Neural-network predictions for known or invented materials.

compound  method  remark  valence offset (film less substrate) [eV]
InGaO3(11-20)/IrP3(100)  ML-r2SCAN+rVV10 with HSE06 band edges  -  -3.5
BeTe(110)/MgAs4(101)  ML-r2SCAN+rVV10 with HSE06 band edges  -  -0.2
Fm-3m LiI(100) on F-43m BAs(110)  ML-r2SCAN+rVV10 with HSE06 band edges  -  -1.6
Sb2S3(100)/GdGaO3(100)  ML-r2SCAN+rVV10 with HSE06 band edges  4f levels left out  2.2
I4/mmm Ca4Bi2O(001) on Fm-3m LaN(100), fit 2  ML-r2SCAN+rVV10 with HSE06 band edges  -  1.0
Li2S(110)/tetragonal HfO2(100), lattice match 2  ML-r2SCAN+rVV10 with HSE06 band edges  -  1.7
BaSiN2(010)/CuGaS2(110)  ML-r2SCAN+rVV10 with HSE06 band edges  -  1.3
P-3m1 La2O2Se(0001) on R-3m Bi2Se3(0001)  ML-r2SCAN+rVV10 with HSE06 band edges  -  0.7